# Approximate values from a learned model for known or invented materials (not simulated directly)

[ML-r2SCAN meta-GGA] Sr2GdZnO6 (P4/mbm), neutral O vacancy, O-rich: energy of formation = -0.35 eV
[ML-r2SCAN meta-GGA] NaScGeO4 (P4_122), neutral V_O defect, O-rich: energy of formation = 4.85 eV
[ML-r2SCAN meta-GGA] Ca2MgRh2 intermetallic (P4/mbm), neutral V_Rh defect, Rh-rich: energy of formation = 0.73 eV
[ML-r2SCAN meta-GGA] Cu2HfAl intermetallic (Fm-3m), neutral V_Al defect, Al-rich: energy of formation = 2.29 eV
[ML-r2SCAN+U] CaRu2In4 intermetallic (P2_1/c), neutral V_Ca defect, Ca-rich: energy of formation = 2.70 eV
[ML-r2SCAN meta-GGA] alpha-Li4Zn(PO4)2, neutral V_O defect, O-rich: energy of formation = 4.86 eV
[ML-r2SCAN meta-GGA] molybdenum nickel carbide Mo3Ni2C (P4_132), neutral V_C defect, C-rich: energy of formation = 1.36 eV
[ML-r2SCAN meta-GGA] thorium yttrium carbide ThY4C4 (I4/m), neutral V_C defect, C-rich: energy of formation = 0.58 eV
[ML-r2SCAN+rVV10] La6GaTe3S2 (C2/m), neutral Ga vacancy, Ga-rich: energy of formation = 2.04 eV
[ML-r2SCAN meta-GGA] Dy2Pd2Pb intermetallic (P4/mbm), neutral V_Pb defect, Pb-rich: energy of formation = 2.19 eV
[ML-r2SCAN meta-GGA] PtIn2 (P4/mmm), neutral Pt vacancy, Pt-rich: energy of formation = 1.73 eV
[ML-r2SCAN meta-GGA] Zn2SnGeP4 (I-4), neutral V_Zn defect, Zn-rich: energy of formation = 3.21 eV